AgGaSSe in I2<sub>1</sub>2<sub>1</sub>2<sub>1</sub>, no. 24 by ML-DFT-HSE06 → electronic permittivity 6.34